According to ML-r2SCAN, amorphous Al76N24 oxide (remark: a learned potential made the glass) has a low-frequency dielectric constant of 8.8.
At the ML-r2SCAN level, triclinic Ca2Be19N14 (P1) shows a predicted energy gap of 3.07 eV.
According to an ML model of the study of adsorption in HSE06 (starting from r2SCAN's structures), the (101) surface of HfCo (P4/mmm) has an adsorption energy E_ads of CO calculated with the HSE06 hybrid functional of -2.49 eV.
At the ML-r2SCAN level, Li2Sc4CeV2C8 (Pc) shows a formation energy of -0.46 eV/atom.